Estimates from a network trained on simulations for materials that may not exist

ML-hybrid DFT (HSE06) run on Sr6ScAl(BO3)6 (space group R-3) finished: predicted direct gap E_g^dir = 7.0 eV